Ba3Pt2InO9 in F-43m by ML-r2SCAN meta-GGA => ΔH$_{f}$ -1.87 eV/atom
Ga$_{2}$Al$_{4}$O$_{9}$ in P6$_{3}$cm, O vacancy migration, ion charge: 2, path: the easiest by ML-HSE06 on a learned potential's paths => E$_{mig}$ 1.62 eV
KLiMo2S4 in C2/m by ML-PBEsol+U => high-frequency dielectric constant ε$_{∞}$ 9.6
film of MgV$_{2}$O$_{6}$(001) on tetragonal GeO$_{2}$(110) by ML-r2SCAN+rVV10 with HSE06 band edges => VBM of the film relative to the substrate 0.14 eV